Read every value below as a machine-learned estimate of what the stated method would give, not as a calculation or measurement. Some random noise has been added.

Q: What is the surrogate r2SCAN+rVV10 separation energy per unit area (after relaxation, impurity kept on the side that minimizes the energy) for Nb(110) bonded to Zr-ended orthorhombic perovskite-type CaZrO3(010) with 1.0e15 H atoms per square centimetre in between (remark: this method failed a lab check: a work of adhesion's change between two substrates)? A: about 1.4 J/m2.
Going by surrogate r2SCAN+rVV10, the separation energy per unit area (after relaxation, impurity kept on the side that minimizes the energy) for Mg(0001) deposited over Cl at 8.3 atoms per nm² on V-ended A15-type V3Si(001) (remark: this method has passed no lab check, and failed one on pairs that react) should be 0.72 J/m2.
For the pair binding energy (neutral charge states, negative if unbound) for the first-neighbour pair formed by vanadium at an interstitial site and one La atom in place of a host Ga atom in wurtzite GaN, the surrogate HSE06 value is about 1.3 eV.
Result for an extra Cu atom between lattice sites at the amorphous La2O3/Si(001) interface (remark: an idealized interface; a learned potential made the glass), surrogate r2SCAN level, bulk-to-interface segregation energy: about 0.1 eV.
Applied to the In(101)/HfN(001) (rock salt structure) boundary decorated with F impurities at 1.3e15 cm⁻² (remark: not checked against measurements), surrogate r2SCAN gives the impurity-modified work of separation as about 0.43 J/m².
We consider the defect in silicon made by adding an interstitial Ag atom to a monovacancy with one As substituted in its first shell, for which the surrogate HSE06 sequential binding energy (energy with which the preformed neutral cluster holds one further neutral interstitial) is about 4.1 eV.
The surrogate r2SCAN value of the work of separation for Ag(111)/Ti-ended Ti5Si3(10-11) (Mn5Si3 structure) with Cr at 9.0 atoms per nm² between film and substrate (remark: not checked against measurements) is about 2.2 J/m².
For a single Mn interstitial and Al occupying one Ge site on neighbouring sites in SiGe (F-43m), the surrogate HSE06 pair dissociation energy (energy needed to split the neutral pair into isolated neutral defects) is 1.49 eV.
With exchange and correlation described by surrogate r2SCAN, the relaxed separation work (lower of the values for leaving the impurity on the film or on the substrate) for YF3(010) (β-YF3 structure) coated with La(001), with an amount of N equivalent to 1.17 ML at the boundary (remark: not checked against measurements) is 1.3 J/m2.
Using surrogate r2SCAN, we find that the interface segregation energy for the Bi_Si substitutional defect sitting between the Nb3Sn film and the Si(110) surface (remark: an idealized interface) is about -1.5 eV.
If you need the association energy (energy released on pairing, with all species neutral) for the C interstitial and the H-on-Ge substitution side by side in SiGe, surrogate HSE06 gives about 3.54 eV.
For the dopant segregation energy (best interface site relative to the semiconductor interior, negative if the interface is preferred) for the Na interstitial where amorphous Sc0.8Y0.2O1.5 meets Si(001) (remark: an idealized interface; a learned potential made the glass), the surrogate r2SCAN value is -2.88 eV.
Surrogate r2SCAN predicts the segregation energy per dopant atom for an extra Fe atom between lattice sites at the PdH/Ge(110) interface (remark: an idealized interface) to be about -1.9 eV.
Modelling interstitial Cl at the interface of SiGe(001) with an overlayer of amorphous Si0.6Ca0.4O1.16N0.29 (remark: an idealized interface; a learned potential made the glass) with surrogate r2SCAN, one finds that the interfacial dopant segregation energy is -2.2 eV.
In the case of vanadium occupying one Ge site next to substitutional Sr on the Ge site in SiGe (F-43m) (remark: all defects neutral), the binding energy from surrogate HSE06 is about 1.9 eV.
When one Cl atom in place of a host O atom in the first coordination shell of one Al atom in an interstitial position in cuprite Cu2O is treated with surrogate HSE06, the neutral-pair binding energy (positive when the pair is more stable than its separate neutral parts) is 1.11 eV.
For the pair binding energy (neutral charge states, negative if unbound) of a single Se atom replacing O in the first coordination shell of As on the O sublattice in polar orthorhombic HfO2, surrogate HSE06 yields 1.6 eV.
